Neural-network predictions for possibly hypothetical materials (not first-principles results):

## WRh3Ga [I4/mmm]
ML-r²SCAN results
estimated band gap: 0.00 eV

## a-Ge-Sr-Se (37 at.% Sr and 24 at.% Se, balance Ge)
ML-r²SCAN results
remark: a learned potential made the glass
static dielectric constant: 17.5